crystal & space group & case & method & remark & result \\
\hline
amorphous Zr$_{15.3}$Y$_{11.5}$Hf$_{11.5}$O$_{43.2}$N$_{18.5}$ & - & - & ML-r²SCAN+rVV10 & a learned potential made the glass & mass density (ρ) 6.7 g/cm^3 \\
GeCrO$_{3}$ & P2/m & neutral oxygen vacancy ($\mathrm{V_{O}}$), oxygen-rich environment & ML-r2SCAN meta-GGA & - & formation energy E$_{f}$ 3.9 eV \\
interface of Ba$_{0.5}$Sr$_{0.5}$Zr$_{0.25}$Hf$_{0.75}$O$_{3}$ with BiScO$_{3}$ grown on SrHfO$_{3}$(001) & - & - & an ML model of a dielectric-dependent hybrid+SOC & this method failed a lab check & valence band discontinuity ΔE$_{v}$ (positive if higher in Ba$_{0.5}$Sr$_{0.5}$Zr$_{0.25}$Hf$_{0.75}$O$_{3}$) -1.2 eV \\
Sr$_{2}$AmAlPt$_{2}$ & C2/c & - & ML-r2SCAN meta-GGA & - & rigidity modulus 23 GPa \\
Ca5Al2Ba & I4/mcm & - & ML-r2SCAN meta-GGA & - & estimated electronic band gap 0.0 eV \\
amorphous Si37La36Sr27 oxide & - & - & ML-HSE06 hybrid DFT & a learned potential made the glass & estimated band gap E$_{g}$ including band-tail states 5.3 eV \\
InNaW2O8 & C2/m & (110) surface, from the bulk band edges & ML-HSE06 hybrid DFT & - & ionization potential (IP) 8.9 eV \\
RuAl(110) on La2SiO5(100) (X1 oxyorthosilicate structure) & - & - & ML-r²SCAN+rVV10 & this method failed a lab check & work of separation W$_{sep}$ 1.1 J/m2 \\
Fm-3m CsF(100) on P21/c Pb2O3(100) & - & - & ML-r²SCAN+rVV10 with HSE06 band edges & - & valence band discontinuity ΔE$_{v}$ (positive if higher in CsF) -2.0 eV \\
TaVS5 & P21/m & - & ML-r²SCAN+rVV10 & - & rigidity modulus 27 GPa \\
largely disordered Ni$_{3}$Zr electrode on amorphous ZrO$_{2}$ & - & - & ML-r2SCAN meta-GGA & a learned potential made the glass & rigid work of separation 3.7 J/m2 \\
ordered Ba$_{1.5}$Sr$_{0.5}$Ge & P2$_{1}$/m & - & ML-r2SCAN meta-GGA & - & rigidity modulus 13 GPa \\